titanium nickel fluoride TiNi6F4 in Cmc21 | ML-DFT (r2SCAN) | average sound velocity: 2.5 km/s